Properties predicted by machine learning for known or invented materials (not simulated directly)

With ML-r2SCAN with HSE06 band edges, we obtain for the Fe₃Si/CdZnTe₂ (110) metal-semiconductor junction (remark: this method failed a lab check) an electron barrier of 0.49 eV.
Calculations on the In₀.₈₁₂₅Ga₀.₁₈₇₅As₀.₃₇₅P₀.₆₂₅/InAs₁₋ₓSbₓ (x = 0.25) heterojunction grown on InP(001) with ML-HSE06+SOC (remark: this method failed a lab check) yield an electron barrier from the first layer into the second of -0.26 eV.
With ML-r2SCAN+U, we obtain for TiV₂WO₁₀ (space group P2₁) a predicted band gap of 2.32 eV.
With ML-r2SCAN meta-GGA, we obtain for Ba₄Pd₂Ru (space group Cm) an energy of formation of -0.25 eV/atom.
Calculations on Cs₂Cd₃Te₄ (space group P2/c) with ML-HSE06 hybrid DFT yield a predicted band gap of 2.31 eV.
With ML-r2SCAN+rVV10, we obtain for P3121 GeO2(01-11) on I41/amd Mo2N(101) (remark: this method failed a lab check) a work of separation of 3.43 J/m².
With ML-r2SCAN+rVV10, we obtain for Cu (111) on a LaInO₃ (001) substrate (remark: this method failed a lab check) a work of separation of 1.40 J/m².
Calculations on InPd₄P₂ (space group Cmmm) with ML-r2SCAN meta-GGA yield a plasma frequency of 4.64 eV.
With ML-r2SCAN+rVV10, we obtain for KCuZrSe₃ (space group Cmcm) an energy of formation of -1.32 eV/atom.
With ML-r2SCAN meta-GGA, we obtain for a neutral Eu-site vacancy in Eu₂GeH₂ (space group I4/mmm) (μ_Eu at the Eu-rich limit) a defect formation energy of 3.06 eV.
Calculations on AlCd2Ge2As5 (space group I-42d) with ML-r2SCAN meta-GGA yield a predicted band gap of 0.32 eV.
With ML-r2SCAN on a learned potential's paths, we obtain for Lu migration by the vacancy mechanism in Lu2C (space group Fd-3m) (path: the easiest) a migration barrier of 1.72 eV.
Calculations on Sr₆In₂As₃ClO₁₆ (space group P6₃/m) with ML-r2SCAN meta-GGA yield a predicted band gap of 3.53 eV.
Calculations on Tl (0001) on a Mo-terminated Mo₃Si (110) substrate with ML-r2SCAN+rVV10 (remark: this method failed a lab check) yield a work of separation of 2.15 J/m².
Calculations on a tetragonal Ba₂ZrO₄ (110)/cubic SrTiO₃ (110) junction with ML-r2SCAN+rVV10 with HSE06 band edges yield a valence offset (film less substrate) of 0.11 eV.
Calculations on Li8SnBi3Se4 (space group R-3m) with ML-r2SCAN+rVV10 yield a predicted band gap of 0.00 eV.
With ML-r2SCAN meta-GGA, we obtain for Li₂Ge₂Te₃ (space group Cm) (temperature: 300) a mean lattice thermal conductivity with one isotope of each element at 300 K by the Boltzmann equation in r2SCAN of 1.13 W/(m K).
Calculations on Bi4TlSnIr7Se11 (space group R3) (temperature: 300) with ML-r2SCAN+rVV10 yield a mean lattice thermal conductivity with one isotope of each element at 300 K by the Boltzmann equation in r2SCAN of 1.14 W/(m K).
With ML-r2SCAN meta-GGA, we obtain for a neutral Ge-site vacancy in GePt (space group P6/mmm) (μ_Ge at the Ge-rich limit) a defect formation energy of 0.44 eV.
Calculations on ZrFe₃Zn₉ (space group C2/m) with ML-DFT (PBEsol) yield a phonon-limited resistivity at 300 K of 48 μΩ cm.
Calculations on amorphous Mn38Fe33Si16Mg13 oxynitride with 6% N with ML-r2SCAN with HSE06's shift (remark: a learned potential made the glass; this method failed a lab check) yield a predicted Tauc gap of 3.77 eV.
With ML-r2SCAN+rVV10, we obtain for monolayer GaSe on NbS2 a unrelaxed work of separation of 0.27 J/m².
Calculations on Mg₂Sn(AsO₄)₂ (space group R3̄m) with ML-HSE06 with spin-orbit coupling yield a predicted band gap of 4.38 eV.
Calculations on the BaHfₓTi₁₋ₓO₃ (x = 0.75)/PbSnO₃ heterojunction grown on PbZrO₃(001) with an ML model of a dielectric-dependent hybrid+SOC (remark: this method failed a lab check) yield a hole barrier from the first layer into the second of -0.58 eV.